Machine-learning estimates for possibly hypothetical materials (not first-principles results):

[ML-r2SCAN+U shifted to the HSE06 gap] triclinic RuMgO3 [P-1, no. 2]: energy at which direct absorption first reaches 1 per micrometre = 1.94 eV
[ML-r2SCAN+U shifted to the HSE06 gap] monoclinic WBaF5 [C2/c, no. 15]: energy at which direct absorption first reaches 1 per micrometre = 4.84 eV
[ML-r2SCAN shifted to the HSE06 gap] monoclinic Rb2H6WO10S [P2_1/c, no. 14]: energy at which direct absorption first reaches 1 per micrometre = 5.81 eV
[ML-r2SCAN+rVV10 shifted to the HSE06 gap] orthorhombic Al2MgSiO6 [C222_1, no. 20]: energy at which direct absorption first reaches 1 per micrometre = 6.89 eV